Machine-learning estimates, not calculations

Compound & Space group & Case & Method & Neutral binding energy [eV] \\
\hline
3C-SiC & F-43m & Cl_C-C_i complex & ML-predicted HSE06 & 4.05 \\